{"compound": "Ca2PdGa10", "space_group": "I4/mmm", "method": "ML-DFT-r2SCAN", "plasma frequency [eV]": 4.73}
{"compound": "Sn2GaAl15Zr6", "space_group": "P-31m", "method": "ML-DFT-r2SCAN", "plasma frequency [eV]": 3.45}